## Hf4C2S (R-3m, #166)
ML-r2SCAN results
largest principal plasma frequency: 2.94 eV

## AlFe2SiSn4 (P4mm)
ML-r2SCAN results
largest principal plasma frequency: 4.05 eV